# Predictions of a model fitted to DFT (not first-principles results)

We ran ML-DFT (r2SCAN) on a (110)-oriented surface of CrRuRh2InAs12 [I4/mmm] and found that its work function is 4.76 eV.

When NaLiCaI4 [C2/c] (temp. 300 K) is calculated with ML-DFT (r2SCAN), the isotopically pure lattice thermal conductivity is 0.60 W/(m K).